Machine-learning estimates, not calculations

Crystal; Method; Remark; Work of separation W_sep [J m⁻²]
trigonal Ta2C(10-10)/orthorhombic GeF2(101) junction; ML-r2SCAN+rVV10; this method failed a lab check: work of separation; 3
P-3m1 Ta2C(0001) on Fd-3m ZrW2(111); ML-r2SCAN+rVV10; -; 6.7
cubic FeNi3(110)/orthorhombic RuB2(110) junction; ML-r2SCAN+rVV10; -; 3.9
cubic PdCu3(110)/ferroelectric orthorhombic HfO2(100) junction; ML-r2SCAN+rVV10; this method failed a lab check: work of separation; 1.3
tetragonal Y2BiO2(103)/cubic Ar(100) junction; ML-r2SCAN+rVV10; this method failed a lab check: work of separation; 0.2
Pm-3m HfRu(100) on P-4m2 CdZnTe2(100) [zincblende (110)]; ML-r2SCAN+rVV10; this method failed a lab check: work of separation; 2.2
Pm-3m ScRh3(111) on P63/mmc Sm(0001); ML-r2SCAN+rVV10; -; 3.6
hexagonal PbI2(0001)/cubic NaF(100) junction; ML-r2SCAN+rVV10; -; 0.2
cubic SrTl(110)/perovskite YScO3(001) junction; ML-r2SCAN+rVV10; this method failed a lab check: work of separation; 1.4
rhombohedral Ba3Nb2O8(0001)/hexagonal Na3As(0001) junction; ML-r2SCAN+rVV10; -; 0.9
Cmcm CaSO4(001) on F-43m BeS(111)B; ML-r2SCAN+rVV10; -; 0.6
orthorhombic SiS2(010)/rhombohedral LaAlO3(10-14) junction; ML-r2SCAN+rVV10; -; 0.4
cubic LaNi2(100)/cubic LaPb3(100) junction; ML-r2SCAN+rVV10; -; 2
cubic AgBr(100)/SiC(100) [F-43m] junction; ML-r2SCAN+rVV10; -; 2.1
I4/mcm Ni2B(101) on R-3m PdCoO2(0001); ML-r2SCAN+rVV10; -; 4.8
orthorhombic CaTi2O4(010)/hexagonal Ti(10-11) junction; ML-r2SCAN+rVV10; -; 4.1
cubic NiMnSb(111)/hexagonal Ti3Se4(10-10) junction; ML-r2SCAN+rVV10; -; 1.7
corundum-type Mg4Nb2O9(0001)/cubic InAs(111)A junction; ML-r2SCAN+rVV10; -; 0.8
P63/mmc Sm(0001) on P212121 BaSiO3(001); ML-r2SCAN+rVV10; this method failed a lab check: work of separation; 0.9
tetragonal Sn(110)/bcc W(110) junction; ML-r2SCAN+rVV10; -; 3.2
I4/mmm In(101) on Fm-3m ZrC(100); ML-r2SCAN+rVV10; -; 1.5
R-3m GaGeTe(0001) on P4/n SrBr2(110); ML-r2SCAN+rVV10; -; 0.2
Be(0001) on SrVO3(110); ML-r2SCAN+rVV10; this method has passed no lab check, and failed one on pairs that react; 1.8
4H-CdBr2(0001)/orthorhombic antiperovskite Sr3SiO(100) junction; ML-r2SCAN+rVV10; -; 0.7